Estimated by a model fitted to DFT

## scandium aluminate (100) (Pnma)/cesium fluoride (110) (Fm-3m)
estimated r2SCAN+rVV10 results
work of separation: 0.8 J/m2